Machine-learning estimates for possibly hypothetical materials

| formula | theory | remark | elastic modulus [GPa] |
|---|---|---|---|
| non-crystalline indium titanium silicon potassium oxide (In₀.₅₈Ti₀.₂₆Si₀.₀₉K₀.₀₇O₁.₆₀₅) | ML-r2SCAN+rVV10 | a learned potential made the glass | 97 |
| amorphous Cr53Hf30Al17 oxide | ML-r2SCAN+rVV10 | a learned potential made the glass | 75 |
| non-crystalline tin indium tungsten oxide (Sn₀.₆₅In₀.₂₂W₀.₁₃O₂.₀₂) | ML-r2SCAN+rVV10 | a learned potential made the glass | 111 |
| amorphous Ga17Sb6Se77 | ML-r2SCAN+rVV10 | a learned potential made the glass | 19.3 |
| non-crystalline boron aluminum silicon germanium oxide (B₀.₄₁Al₀.₃₄Si₀.₁₉Ge₀.₀₆O₁.₆₂₅) | ML-r2SCAN+rVV10 | a learned potential made the glass | 61 |
| amorphous W7Sb6Te87 | ML-r2SCAN+rVV10 | a learned potential made the glass | 20.3 |
| non-crystalline aluminum silicon phosphorus oxide (Al₀.₆₁Si₀.₂₉P₀.₁O₁.₇₄₅) | ML-r2SCAN+rVV10 | a learned potential made the glass | 101 |
| amorphous K66Si20W14 oxide | ML-r2SCAN+rVV10 | a learned potential made the glass | 29.1 |